Estimated by a model fitted to DFT

- cubic LuMg (100)/orthorhombic TiGe2 (010) stack: ML-estimated r2SCAN+rVV10 work of interfacial separation 2.87 J/m^2
- hexagonal GaS (0001)/rhombohedral B6P (10-11) stack: ML-estimated r2SCAN+rVV10 work of interfacial separation 1.03 J/m^2
- trigonal Ti3O (0001)/hexagonal Ti2AlC (0001) stack: ML-estimated r2SCAN+rVV10 work of interfacial separation 4.45 J/m^2
- F-43m ZnSe(110) on F-43m GaP(110): ML-estimated r2SCAN+rVV10 work of interfacial separation 1.56 J/m^2
- cubic K2O (110)/tetragonal LaCuOSe (100) stack: ML-estimated r2SCAN+rVV10 work of interfacial separation 1.04 J/m^2
- orthorhombic Rb2S3 (110)/orthorhombic Cu2ZnSiS4 (010) stack: ML-estimated r2SCAN+rVV10 work of interfacial separation 0.47 J/m^2
- orthorhombic Hf3AlN (010)/cubic Sc3InN (110) stack: ML-estimated r2SCAN+rVV10 work of interfacial separation 2.61 J/m^2
- cubic HoMg (110)/rhombohedral LaAlO3 (10-14) stack: ML-estimated r2SCAN+rVV10 (remark: this method failed a lab check: work of separation) work of interfacial separation 2.44 J/m^2